Calculated results with some random noise added

[approximate HSE06] HfO2 (Pca21), nearest-neighbour configuration of substitutional F on the O site and substitutional Y on the Hf site: E_B (neutral) = 5.5 eV
[approximate HSE06] monoclinic ZrO2 (P21/c), Nb substituting for Zr in the first coordination shell of substitutional Cl on the O site: complex binding energy for total charge 0 = 0.74 eV